Estimates for ideal, clean interfaces

ML-estimated r2SCAN+rVV10 run on Mo5Si3 (110) with a LaSn3 (110) overlayer finished: work per unit area to separate the interface into two free surfaces = 2.64 J/m2
ML-estimated r2SCAN+rVV10 run on Cd (10-10) with a Pd7Se2 (001) overlayer finished: work per unit area to separate the interface into two free surfaces = 2.22 J/m2
ML-estimated r2SCAN+rVV10 run on SrP (10-10) with a ThRh3 (110) overlayer (remark: this method failed a lab check: work of separation) finished: work per unit area to separate the interface into two free surfaces = 2.75 J/m2
ML-estimated r2SCAN+rVV10 run on Fm-3m Ir2P(110) on Pnma LaAsTe(001) (remark: this method failed a lab check: work of separation) finished: work per unit area to separate the interface into two free surfaces = 1.69 J/m2